Surrogate-model predictions

compound & symmetry & system & theory & remark & result \\
\hline
cubic BAs & F-43m & As_i-Cu_i complex & ML-HSE06 & - & pair binding energy (As_i(-1) + Cu_i(+1) → As_i–Cu_i(0)) 1.3 eV \\
zinc-blende GaAs & - & vacancy-assisted Fe on Ga sites (with V_Ga) with charge +2 & ML-predicted r2SCAN & - & energy barrier for diffusion (excluding formation) 2.33 eV \\
monoclinic HfO2 & P21/c & Re at a site normally held by Hf paired with one Sc atom in place of a host Hf atom at nearest-neighbour distance & estimated HSE06 & shallow levels aren't counted & +2/+1 ionization level above the VBM 2.11 eV \\
wurtzite AlN & - & first-neighbour pair formed by substitutional Li on the Al site and substitutional P on the N site & surrogate HSE06 & - & binding energy (positive if they attract) (between neutral defects) 2.47 eV \\
β-Ga2O3 & C2/m & vacant oxygen site next to interstitial copper & estimated HSE06 & - & binding energy associated with v_O(0) + Cu_i(+1) → v_O–Cu_i(+1) 0.96 eV \\
diamond cubic Si & Fd-3m & P on Si's site next to interstitial vanadium (V, which isn't a vacancy) & ML-HSE06 & - & binding energy for E_F at the CBM (isolated defects minus complex) 0.51 eV \\
hexagonal BN & - & B on N's site next to Mo on B's site & estimated HSE06 & - & binding energy (positive if they attract) (B_N(-1) + Mo_B(0) → B_N–Mo_B(-1)) 3.5 eV \\
tetragonal ZrO2 & - & S_int(0) & estimated r2SCAN & - & energy barrier for diffusion (excluding formation) 0.94 eV \\
wurtzite GaN & - & Nb_Ga substitutional defect as a nearest neighbour of Si at a site normally held by Ga & ML-estimated HSE06 & - & equilibrium binding energy at the valence band's top -0.84 eV \\
α-quartz SiO2 & - & C on the O sublattice as a nearest neighbour of N at an interstitial site & ML-estimated HSE06 & shallow levels aren't counted & thermodynamic charge transition level (-1/-3) from the valence band 6.81 eV \\
cubic CdTe & - & first-neighbour pair formed by the Te vacancy and a single I atom replacing Te & ML-predicted HSE06 & - & binding energy of the neutral pair 0.25 eV \\
rutile TiO2 & - & P_Ti-F_i pair & surrogate HSE06 & - & binding energy of the neutral pair 2.61 eV \\
zinc-blende ZnTe & - & complex of substitutional Ge on the Zn sublattice and substitutional N on the Te sublattice & surrogate HSE06 & shallow levels aren't counted & thermodynamic +1/-1 level above the valence band 1.11 eV \\
Hf0.5Zr0.5O2 in hafnia's polar orthorhombic form, with Hf and Zr in alternate (001) planes & - & single As atom replacing Zr in the first coordination shell of Co at an interstitial site & ML-predicted HSE06 & - & energy released by the reaction As_Zr(-3) + Co_i(0) → As_Zr–Co_i(-3) 1.12 eV \\
cubic In2O3 & - & one N atom in place of a host O atom next to substitutional Na on the In site & ML-estimated HSE06 & shallow levels aren't counted & +4/+3 charge-state transition energy above the VBM 0.68 eV \\
bixbyite Sc2O3 & - & Nb substituting for Sc and one C atom in place of a host Sc atom on neighbouring sites & surrogate HSE06 & - & binding energy (positive if they attract) (C_Sc(-3) + Nb_Sc(-1) → C_Sc–Nb_Sc(-4)) 1.66 eV \\
wurtzite ZnO & - & complex of O in place of one Zn atom and the Zn vacancy & ML-HSE06 & - & binding energy of the -1 complex 1.69 eV \\
MgO & Fm-3m & indium replacing a magnesium atom next to an Y_Mg substitution & ML-HSE06 & - & association energy for In_Mg(0) + Y_Mg(+1) → In_Mg–Y_Mg(+1) 0.08 eV \\
3C-SiC & - & B atom occupying a Si site beside As replacing a C atom & ML-predicted HSE06 & - & binding energy for E_F pinned at mid-gap 1.64 eV \\
β-Si3N4 & P63/m & Br substituting for N adjacent to a single Ta atom replacing Si & estimated HSE06 & - & binding energy with the Fermi level at mid-gap 0.15 eV \\
bixbyite Y2O3 & - & complex of C occupying one O site and an extra H atom between lattice sites at nearest-neighbour separation & estimated HSE06 & shallow levels aren't counted & -1/-3 level relative to the VBM 4.78 eV \\
sapphire (Al2O3) & - & Ge on Al's site next to W on Al's site & surrogate HSE06 & - & binding energy of the -1 complex 0.54 eV \\
wurtzite BeO & P63mc & Ca at a site normally held by Be and Hf on the Be sublattice on neighbouring sites & ML-HSE06 & - & binding energy evaluated at the valence band's top -0.3 eV \\
diamond & - & C monovacancy directly beside the B_C substitutional defect & ML-predicted HSE06 & - & fixed-charge binding energy for B_C(-1) + v_C(0) → B_C–v_C(-1) 2.33 eV \\
diamond-cubic Ge & Fd-3m & nearest-neighbor pair of an iron atom at an interstitial site and a tin atom occupying a germanium site & ML-predicted HSE06 & - & neutral-state association energy 0 eV \\
bulk 2H-WS2 & - & mobile interstitial Ta carrying total charge +2 & ML-r2SCAN & - & migration barrier 1.53 eV \\
InGaAs2 & P-4m2 & Pd interstitial, q = +2, ordered zinc-blende & ML-r2SCAN & - & migration barrier 0.5 eV \\
SnO2 & P42/mnm & interstitial Cr diffusion, rutile, charge +6 & ML-estimated r2SCAN & - & diffusion barrier 1.15 eV \\
tetragonal SrTiO3 & - & Si-on-Ti substitution with Te substituting for O as its nearest neighbour & surrogate HSE06 & shallow levels aren't counted & location of ε(+4/+2) above the valence band edge 1.08 eV \\
InGaZnO4 & P2/m & S on O's site next to interstitial F, an ordered alloy & ML-estimated HSE06 & shallow levels aren't counted & location of ε(+3/+1) above the valence band edge 1.04 eV \\